Learned estimates of DFT results for known or invented materials (not simulated directly).

Task: estimate the ML-r²SCAN result for amorphous Cu72Y28 (remark: a learned potential made the glass).
Answer: formation energy -0.15 eV per atom

Q: What does ML-r²SCAN give for amorphous Co87W13 (remark: a learned potential made the glass)?
A: The formation energy is 0.20 eV per atom.

Q: What does ML-r2SCAN+rVV10 give for a-Ge0.19Se0.18S0.63 (remark: a learned potential made the glass)?
A: The formation energy is -0.10 eV per atom.

Q: What does ML-r²SCAN give for W–Y metallic glass (60 at.% W and 40 at.% Y) (remark: a learned potential made the glass)?
A: The formation energy is 0.43 eV per atom.

Q: What does ML-r2SCAN+rVV10 give for a-Si0.62Mg0.19Zr0.19O1.81 (remark: a learned potential made the glass)?
A: The formation energy is -3.09 eV per atom.

Task: estimate the ML-r2SCAN+rVV10 result for a-YAlOxNy (Y:Al = 86:14, O:N = 83:17) (remark: a learned potential made the glass).
Answer: formation energy -3.34 eV per atom

Q: What does ML-r2SCAN+rVV10 give for a-Hf0.59La0.27Y0.14O1.795 (remark: a learned potential made the glass)?
A: The formation energy is -3.77 eV per atom.

Task: estimate the ML-r2SCAN+rVV10 result for a-Zn0.65Mg0.35O (remark: a learned potential made the glass).
Answer: formation energy -1.96 eV per atom

Task: estimate the ML-r2SCAN+rVV10 result for amorphous Si31Fe46H23 at 2.553 g/cm³ (remark: a learned potential made the glass).
Answer: formation energy 0.21 eV per atom

Task: estimate the ML-r2SCAN+rVV10 result for a-Al0.37Si0.35Zr0.18P0.1O1.865 (remark: a learned potential made the glass).
Answer: formation energy -3.10 eV per atom

Q: What does ML-r2SCAN+rVV10 give for a-P0.39Al0.37La0.24O1.89 (remark: a learned potential made the glass)?
A: The formation energy is -3.10 eV per atom.

Task: estimate the ML-r2SCAN+rVV10 result for amorphous Ga11Al10Te50Se29 (remark: a learned potential made the glass).
Answer: formation energy -0.27 eV per atom

Task: estimate the ML-r2SCAN+rVV10 result for a-Mg0.38Al0.33Si0.29O1.455 (remark: a learned potential made the glass).
Answer: formation energy -3.06 eV per atom

Task: estimate the ML-r2SCAN+rVV10 result for amorphous Sc66Ni34 oxide (remark: a learned potential made the glass).
Answer: formation energy -3.20 eV per atom

Task: estimate the ML-r2SCAN+rVV10 result for a-AlPbSiZrOxNy (Al:Pb:Si:Zr = 30:28:22:20, O:N = 56:44) (remark: a learned potential made the glass).
Answer: formation energy -2.07 eV per atom

Task: estimate the ML-r2SCAN+rVV10 result for a-Y0.84Zr0.08W0.08O1.66 (remark: a learned potential made the glass).
Answer: formation energy -3.68 eV per atom